Machine-learning estimates, not calculations

Q: What does ML-estimated HSE06 give for Zr on Al's site next to interstitial F in α-Al2O3 (space group R-3c)?
A: The association energy for neutral defects (isolated defects minus complex) is 5.47 eV.

Q: What does ML-estimated HSE06 give for Niᵢ-Sr_Hf in monoclinic hafnium dioxide?
A: The association energy for Sr_Hf (q = -2) + Niᵢ (q = 0) → (Sr_Hf-Niᵢ) (q = -2) (isolated defects minus complex) is 0.45 eV.

Q: What does ML-predicted HSE06 give for Al on Si's site next to Ge on Si's site in 3C-SiC (space group F-43m)?
A: The association energy for Al_Si (q = -1) + Ge_Si (q = 0) → (Al_Si-Ge_Si) (q = -1) (isolated defects minus complex) is -0.07 eV.